| Formula | Space group | Case | Method | Remark | Result |
|---|---|---|---|---|---|
| non-crystalline Zr–La–O–N (23.1 at.% Zr, 14.2 at.% La, 53.3 at.% O and 9.4 at.% N) | - | - | ML-r²SCAN+rVV10 | a learned potential made the glass | gravimetric density 5.78 g cm⁻³ |
| P-4m2 InGaAs2(001) [zincblende (100)] on P4mm BaTiO3(100) | - | - | ML-r²SCAN+rVV10 with HSE06 band edges | - | ΔEv (film relative to the substrate) 2.72 eV |
| Ca12In7Ni6Ir2 | Pmma | - | ML-r²SCAN+rVV10 | - | modulus of rigidity 26.4 GPa |
| SrAl2Te2Se2 | Cccm | (011) surface | ML-r²SCAN | - | ionization potential 6.12 eV |
| Hf | P63/mmc | dilute Si solute | ML-r²SCAN | - | heat of solution with respect to the pure elemental solute -0.59 eV |
| Y3HfO6 | R-3 | - | ML-r²SCAN+U and HSE06 | - | εs 14.7 |
| Ge0.9375Sn0.0625–Si0.78125Ge0.09375Sn0.125 heterointerface (substrate: GaAs(001)) | - | - | ML-HSE06 with spin–orbit coupling | this method failed a lab check | ΔEc (second layer relative to the first layer) -0.28 eV |
| Lu5Sc3C4 | P4/mbm, #127 | - | ML-r²SCAN | - | electron-phonon resistivity at 300 K 97 micro-ohm cm |